Sc-terminated ScB2(0001)/Ga(010) interface | ML-r²SCAN+rVV10 (remark: this method failed a lab check) | work of interfacial separation per unit area: 2.84 J m-2
LiCl(110)/TiN(001) interface | ML-r²SCAN+rVV10 (remark: this method failed a lab check) | work of interfacial separation per unit area: 0.47 J m-2
Si-terminated Ti3SiC2(0001)/Au(111) interface | ML-r²SCAN+rVV10 (remark: this method failed a lab check) | work of interfacial separation per unit area: 2.61 J m-2
PtCoO2(01−12)/Ir(111) interface | ML-r²SCAN+rVV10 (remark: this method failed a lab check) | work of interfacial separation per unit area: 2.47 J m-2
Ta-terminated Ta2AlC(0001)/Cu(111) interface | ML-r²SCAN+rVV10 (remark: this method failed a lab check) | work of interfacial separation per unit area: 4.43 J m-2
Pt(001) on NbN(001) (rock salt structure) | ML-r²SCAN+rVV10 (remark: this method failed a lab check) | work of interfacial separation per unit area: 3.46 J m-2
W2B(101)/Pb(111) interface | ML-r²SCAN+rVV10 (remark: this method failed a lab check) | work of interfacial separation per unit area: 2.40 J m-2
Zr-terminated ZrB2(0001)/Pt(111) interface | ML-r²SCAN+rVV10 (remark: this method failed a lab check) | work of interfacial separation per unit area: 5.99 J m-2
Bi(0001) on LiYF4(112) (scheelite structure) | ML-r²SCAN+rVV10 (remark: this method failed a lab check) | work of interfacial separation per unit area: 0.20 J m-2
CuZn(110) on Nb2O5(100) (B-type pentoxide structure) | ML-r²SCAN+rVV10 (remark: this method failed a lab check) | work of interfacial separation per unit area: 0.74 J m-2
RuB2(110)/Cu(111) interface | ML-r²SCAN+rVV10 (remark: this method failed a lab check) | work of interfacial separation per unit area: 3.52 J m-2
Zr-terminated Zr2SnC(0001)/Ni(001) interface | ML-r²SCAN+rVV10 (remark: this method failed a lab check) | work of interfacial separation per unit area: 4.97 J m-2
LaAlO3(10−14)/Tl(0001) interface | ML-r²SCAN+rVV10 (remark: this method failed a lab check) | work of interfacial separation per unit area: 0.54 J m-2
CuAu(101) on Ti-ended Ti3SiC2(0001) (312 MAX structure) | ML-r²SCAN+rVV10 (remark: this method failed a lab check) | work of interfacial separation per unit area: 4.16 J m-2
La(001) on MgAl2O4(001) (spinel structure) | ML-r²SCAN+rVV10 (remark: this method failed a lab check) | work of interfacial separation per unit area: 0.92 J m-2
Sb(0001) on Al2O3(11−20) (corundum structure) | ML-r²SCAN+rVV10 (remark: this method failed a lab check) | work of interfacial separation per unit area: 0.35 J m-2
Y-terminated YB2(11−21)/Y(0001) interface | ML-r²SCAN+rVV10 (remark: this method failed a lab check) | work of interfacial separation per unit area: 2.22 J m-2
SrF2(110)/Ag(001) interface | ML-r²SCAN+rVV10 (remark: this method failed a lab check) | work of interfacial separation per unit area: 0.44 J m-2
Li-terminated LiAlO2(101)/Pt3Sn(111) interface | ML-r²SCAN+rVV10 (remark: this method failed a lab check) | work of interfacial separation per unit area: 0.83 J m-2
Ir(111) on ScPO4(100) (zircon structure) | ML-r²SCAN+rVV10 (remark: this method failed a lab check) | work of interfacial separation per unit area: 0.75 J m-2
TiN(001)/Cu3Au(111) interface | ML-r²SCAN+rVV10 (remark: this method failed a lab check) | work of interfacial separation per unit area: 1.81 J m-2
NaTaO3(010)/Sb(0001) interface | ML-r²SCAN+rVV10 (remark: this method failed a lab check) | work of interfacial separation per unit area: 0.28 J m-2
Nb-terminated NbB2(0001)/TiAl(101) interface | ML-r²SCAN+rVV10 (remark: this method failed a lab check) | work of interfacial separation per unit area: 4.55 J m-2
Si-terminated La2SiO5(010)/Cr(110) interface | ML-r²SCAN+rVV10 (remark: this method failed a lab check) | work of interfacial separation per unit area: 1.39 J m-2
Sn-terminated Zr2SnC(0001)/Al(111) interface | ML-r²SCAN+rVV10 (remark: this method failed a lab check) | work of interfacial separation per unit area: 1.85 J m-2
TaN-terminated ε-TaN-type TaN(11−21)/Mo(110) interface | ML-r²SCAN+rVV10 (remark: this method failed a lab check) | work of interfacial separation per unit area: 3.89 J m-2
AgMg(110) on SiO2(0001) (quartz structure) | ML-r²SCAN+rVV10 (remark: this method failed a lab check) | work of interfacial separation per unit area: 0.22 J m-2
BeAl2O4(100)/Zr(0001) interface | ML-r²SCAN+rVV10 (remark: this method failed a lab check) | work of interfacial separation per unit area: 2.25 J m-2
BeO(10−10)/Ni(001) interface | ML-r²SCAN+rVV10 (remark: this method failed a lab check) | work of interfacial separation per unit area: 1.08 J m-2
corundum-type Ga2O3(0001)/Fe(110) interface | ML-r²SCAN+rVV10 (remark: this method failed a lab check) | work of interfacial separation per unit area: 1.73 J m-2
BaF2(110)/CuAu(101) interface | ML-r²SCAN+rVV10 (remark: this method failed a lab check) | work of interfacial separation per unit area: 0.41 J m-2
MgTiO3(0001)/La(111) interface | ML-r²SCAN+rVV10 (remark: this method failed a lab check) | work of interfacial separation per unit area: 1.97 J m-2